# Values estimated by a neural network for known or invented materials (not first-principles results)

Sr2Pr2O5 (space group R-3m), (0001) surface, from the bulk band edges | ML-HSE06 (remark: 4f levels left out) | ionization energy: 6.26 eV
LaZn$_2$AsN$_4$ (space group I$\bar{4}$2m, no. 121), (100) face, from the bulk band edges | ML-r²SCAN | ionization energy: 5.43 eV
Sr$_2$GeAs$_2$ (space group P2$_1$/c, no. 14), (010) face, from the bulk band edges | ML-r2SCAN+rVV10 | ionization energy: 3.34 eV
terbium iron garnet (Tb$_3$Fe$_5$O$_{12}$), (110) face, from the bulk band edges | ML-HSE06 (remark: 4f levels left out) | ionization energy: 6.73 eV
BaAg$_2$SiSeS$_3$ (space group Cm, no. 8), (130) face, from the bulk band edges | ML-HSE06 | ionization energy: 4.99 eV
Ga(NO3)(OH)2 (space group P21), (10-1) surface, from the bulk band edges | ML-HSE06 | ionization energy: 9.13 eV
Mg$_5$Ag$_2$Sb$_4$ (space group Cmm2, no. 35), (010) face, from the bulk band edges | ML-r2SCAN+rVV10 | ionization energy: 4.46 eV
C$_3$H$_{16}$N$_2$O$_8$P$_2$ (space group C2/c, no. 15), (130) face, from the bulk band edges | ML-HSE06 | ionization energy: 7.66 eV